According to ML-r2SCAN with HSE06 band edges, a hydrogen interstitial defect in beta-tin tetraborate (in the growth that favours it most) (remark: further charges may be stable) has a formation energy with the Fermi level at midgap of 2.0 eV. At the ML-r2SCAN+rVV10 with HSE06 band edges level, an actinium-on-mercury substitution in HgCd₃Te₄ [#215] (in the growth that favours it most) (remark: further charges may be stable) shows a formation energy with the Fermi level at midgap of 1.5 eV. At the ML-r2SCAN+rVV10 with HSE06 band edges level, O on As's site in NaBaAs [P-6m2] (in the growth that favours it most) (remark: further charges may be stable) shows a formation energy with the Fermi level at midgap of 1.4 eV. At the ML-r2SCAN with HSE06 band edges level, a tantalum-on-titanium substitution in Sr₄Zr₃TiO₁₂ [#2] (in the growth that favours it most) (remark: further charges may be stable) shows a formation energy with the Fermi level at midgap of -1.8 eV. According to ML-r2SCAN with HSE06 band edges, K vacancy in KInF3 [C2/m] (in the growth that favours it most) (remark: further charges may be stable) has a formation energy with the Fermi level at midgap of 0.4 eV. At the ML model of the study of a defect (r2SCAN, against HSE06's band edges) level, a zinc interstitial defect in Mg₃Al₂N₄ [#15] (remark: further charges may be stable) shows a ΔHf of the defect at EF = E_VBM + Eg/2 in its most favorable growth limit of 3.2 eV. According to ML-r2SCAN with HSE06 band edges, a tungsten-on-tantalum substitution in Na₃TaSe₃S [#160] (in the growth that favours it most) (remark: further charges may be stable) has a formation energy with the Fermi level at midgap of 0.9 eV. According to ML-r2SCAN+rVV10 with HSE06 band edges, an indium-on-aluminum substitution in AgBeAlTe₃ [#8] (in the growth that favours it most) (remark: further charges may be stable) has a formation energy with the Fermi level at midgap of 0.0 eV.